Machine-learning estimates, not calculations

When a nearest-neighbor pair of interstitial manganese and arsenic in place of one silicon atom in silicon is calculated with ML-estimated HSE06, the binding energy of the complex formed via As_Si(+1) + Mn_i(0) + e⁻ → As_Si–Mn_i(0) is 0.36 eV.